These calculated values have been blurred a little, so none is exact.

Within the approximate dielectric-dependent hybrid + spin-orbit coupling approximation, the conduction band lineup (YAl0.25In0.75O3 measured from KTaO3) for a KTaO3/YIn0.75Al0.25O3 heterostructure, strained to SrTiO3 (001) (remark: this method failed a lab check: barrier for electrons) takes the value 2.06 eV.
For the valence band lineup (AlGaN2 measured from BeTe) for Pmc21 AlGaN2(100) [wurtzite (11-20)] on F-43m BeTe(110), the approximate r2SCAN+rVV10 with HSE06 band edges value is -2.42 eV.
The table lists the approximate DFT-HSE06 migration energy for two-dimensional diffusion in the (0 0 1) plane for gallium diffusing interstitially in rhombohedral YOF (R-3m, triply positive) (remark: In r2SCAN a form with the displaced host atom further from the guest, or the host further rearranged, lies up to 0.4 eV below the lowest compact form; In r2SCAN the search met a form with two or more host atoms on other elements' sites, 2.1 eV under the path's top) as about 1.8 eV.
When an oxygen divacancy in rutile SnO2 (remark: v_O–v_O(+4) may not be converged) is treated with approximate DFT-HSE06, the (+4/+2) defect level above the top of the valence band is about 1.6 eV.
For a system consisting of hydrogen in an interstitial position neighboring a nitrogen substitutional on oxygen in corundum (Al2O3) (remark: N_O–H_i(+4) may not be converged; the host may rearrange around N_O–H_i(+4)), the approximate PBE0 pairing energy for N_O^••• + H_i^• -> (N_O-H_i)^•••• (> 0 is attractive) is about -1.0 eV.
This section concerns a nitrogen substitutional on carbon neighboring a nitrogen substitutional on carbon in 4H-SiC (remark: N_C–N_C(+1) may not be converged), whose (+1/0) defect level above the top of the valence band in approximate DFT-HSE06 is 2.9 eV.
In the case of an AlP0.25As0.75/Al0.1875Ga0.8125As0.6875P0.3125 heterostructure, strained to GaAs (001), the conduction band lineup (Al0.1875Ga0.8125As0.6875P0.3125 measured from AlAs0.75P0.25) from approximate HSE06 + spin-orbit coupling is about 0.33 eV.
Method: approximate r2SCAN (Ansatz, unrelaxed); property: n-SBH change; structure: tin incorporated in the film on the silicon site surrounded by 7 titanium and 3 silicon atoms (site 4) in sample 3 of silicon contacted with amorphous Ti0.50Si0.50; value: about -0.06 eV.
Modelling the HfSiS(001) [P4/nmm]/BeS(100) [F-43m] contact (remark: this method failed a lab check: a barrier's change between two metals on one substrate) with approximate r2SCAN+rVV10 with HSE06 band edges, one finds that the Schottky barrier to the valence band is about 1.7 eV.
We report the approximate r2SCAN+rVV10 with HSE06 band edges Schottky barrier to the valence band for 1L-BiOI contacted by RhTe2 (remark: this method failed a lab check: a barrier's change between two contacts, against spectra) as about 1.67 eV.
The approximate DFT-r2SCAN number for the vacancy formation energy E_f of diffusion of the Pd_Cu-V_Cu complex in fcc Cu (Fm-3m) is about 1.6 eV.
Approximate DFT-r2SCAN | In substituting for Ge at the interface between GaAs and the Ge(110) substrate (1.46×10¹⁴ per cm²) | substitutional impurity energy in the second atomic plane of germanium, referenced to the principal interface site | 0.21 eV
In approximate DFT-r2SCAN, the mean segregation energy ΔE_seg per point defect associated with the W Σ3(111) grain boundary with S substituted at the tight site is about -3.2 eV.
For a sulfur substitutional on nitrogen neighboring a lithium substitutional on aluminum in wurtzite AlN (P63mc), the (+2/+1) defect level above the top of the valence band at the approximate DFT-r2SCAN level of theory is about -0.43 eV.
System: an oxygen vacancy neighboring a strontium substitutional on zirconium in monoclinic ZrO2; functional: approximate DFT-r2SCAN; (-1/-2) defect level above the top of the valence band: about 4.14 eV.
Approximate DFT-r2SCAN | bromine diffusing interstitially in α-quartz GeO2 (P3121, singly positive) | upper bound on the 3D migration barrier | 1.52 eV
The short answer is that the approximate r2SCAN+rVV10 with HSE06 band edges valence band lineup (Si3Ge measured from Sr3Ti2O7) for the Si3Ge(110) [P-4m2] [diamond structure (100)]/Sr3Ti2O7(001) [I4/mmm] heterointerface is about 2.57 eV.
